Properties predicted by machine learning (not calculations).

ML-r2SCAN+rVV10 gives a-Se-Te-Ga (30 at.% Te and 8 at.% Ga, balance Se) (remark: a learned potential made the glass) a density of 4.87 g/cm³.
ML-r2SCAN+rVV10 predicts that a-Hf-Y-B-O (cation ratio Hf:Y:B = 69:23:8) (remark: a learned potential made the glass) has a density of 8.12 g/cm³.